Rough figures, taken from calculations and perturbed at random

* monoclinic ZrO2, complex of substitutional Al on the Zr sublattice and a N atom occupying an O site: approximate HSE06 binding energy (positive if they attract) (Al_Zr(-1) + N_O(+4) → Al_Zr–N_O(+3)) 3.1 eV
* polar orthorhombic HfO2, N_O substitutional defect directly beside the Si_Hf substitutional defect: approximate HSE06 location of ε(+1/-1) above the valence band edge 2.05 eV
* diamond, Sn occupying one C site directly beside the N-on-C substitution: approximate HSE06 binding energy for all-neutral constituents 1.19 eV
* Al2O3 (space group R-3c), migration of interstitial tin, corundum, charge +4: approximate r2SCAN (remark: 1 of the search's elastic bands or relaxations gave no result, which could hide a lower path; In r2SCAN a form with the displaced host atom further from the guest, or the host further rearranged, lies up to 0.4 eV below the lowest compact form) long-range migration barrier (in all three dimensions) 3.91 eV
* Hf0.5Zr0.5O2 in hafnia's polar orthorhombic form, with Hf and Zr in alternate (001) planes, Al atom occupying a Hf site paired with C replacing an O atom: approximate HSE06 binding energy (positive if they attract) (Al_Hf(-1) + C_O(-2) → Al_Hf–C_O(-3)) -0.5 eV
* diamond-cubic Ge, B on Ge's site next to C on Ge's site: approximate HSE06 binding energy with pair and constituents neutral -1.16 eV
* silicon, Te-on-Si substitution in the first coordination shell of Sn occupying one Si site: approximate HSE06 binding energy evaluated at mid-gap 0.35 eV
* α-quartz SiO2, C on the Si site next to a N atom occupying an O site: approximate HSE06 (remark: C_Si–N_O(+2) has rearranged away from the named sites) Fermi-level-dependent binding energy at the valence band's top 1.92 eV
* hafnon, HfSiO4, La_Hf-N_O complex: approximate HSE06 -1/-2 charge-state transition energy above the VBM 3.05 eV
* cuprite Cu2O, V_Cu vacancy next to an extra, interstitial hydrogen atom: approximate HSE06 binding energy of the 0 complex 2 eV
* zinc-blende GaP, nearest-neighbour configuration of the Te_P substitutional defect and substitutional Te on the P site: approximate HSE06 fixed-charge binding energy for Te_P(+1) + Te_P(+1) → Te_P–Te_P(+2) -0.27 eV
* CaF2 (space group Fm-3m), Mo_int with charge +2, fluorite-type: approximate HSE06 (remark: r2SCAN's barrier changed by -0.50 eV from the smaller supercell to the larger, so it may not be converged in the cell's size; The program warned of excitonic_instability at the lowest form or on the highest hop, so an electronic state may not be the lowest; At the highest saddle the closed shell isn't the lowest electronic state; If the spin changes on the way, to 2 unpaired electrons, the barrier in r2SCAN in the smaller cell could be as low as 3.77 eV; If the spin changes on the way, to 4 unpaired electrons, the barrier in r2SCAN could be as low as 2.74 eV; If the spin changes on the way, to 4 unpaired electrons, the barrier in HSE06 could be as low as 2.74 eV) activation energy for migration (in all three dimensions) 4.15 eV
* In2O3, +3 state of the interstitial Ga atom, bixbyite: approximate HSE06 migration enthalpy (in all three dimensions) 1.23 eV
* AlAs (space group F-43m), -3 state of B(Al) diffusing via V(Al), zinc-blende: approximate r2SCAN (remark: The lowest form's or the saddle's largest moves, in the smaller cell and then in HSE06, add up to over 0.8 Å, so HSE06's value is less sure) activation energy for migration (in all three dimensions) 2.55 eV
* wurtzite GaN (space group P63mc), complex of C occupying one N site and the As_N substitutional defect at nearest-neighbour separation: approximate HSE06 fixed-charge binding energy for As_N(+1) + C_N(+1) → As_N–C_N(+2) 1.44 eV
* anatase TiO2 (space group I41/amd), vacant O site immediately neighbouring a vacant Ti site: approximate HSE06 (remark: the host may rearrange around v_O–v_Ti(+1)) +1/-2 level, VBM-referenced 1.12 eV
* ZrSiO4 (space group I41/amd), F_O substitution: approximate HSE06 (remark: the host may rearrange around F_O(-1)) +1/-1 thermodynamic level (from VBM) 4.96 eV
* rutile GeO2, Al on Ge's site next to Ga on Ge's site: approximate HSE06 defect-pair binding energy for Al_Ge(-1) + Ga_Ge(-1) → Al_Ge–Ga_Ge(-2) -0.14 eV
* crystalline InGaZnO4, with Ga and Zn ordered in rows, Al on Ga's site next to N on O's site: approximate HSE06 (remark: Al_Ga–N_O(+5) may not be converged; N_O(+5) may not be converged) binding energy (positive if they attract) (Al_Ga(0) + N_O(+5) → Al_Ga–N_O(+5)) -0.12 eV
* 4H-SiC, O_i interstitial beside a N atom at an interstitial site: approximate HSE06 (remark: N_i–O_i can rearrange into a lower defect; N_i can rearrange into a lower defect) Fermi-level-dependent binding energy at the conduction band's bottom 0.51 eV
* wurtzite AlN, Ge in interstitial configuration carrying total charge 0: approximate r2SCAN rate-limiting migration barrier (within the (0 0 1) plane) 2.09 eV
* In0.5Ga0.5As, with In and Ga in alternate (001) planes (the real alloy is mostly random), single As vacancy and Si occupying one Ga site on neighbouring sites: approximate HSE06 binding energy (positive if they attract) (Si_Ga(+1) + v_As(+1) + 2 e⁻ → Si_Ga–v_As(0)) -0.32 eV
* C-type Y2O3, Si substituting for Y paired with a V_Y vacancy: approximate HSE06 binding energy of the complex formed via Si_Y(+1) + v_Y(-3) → Si_Y–v_Y(-2) 1.42 eV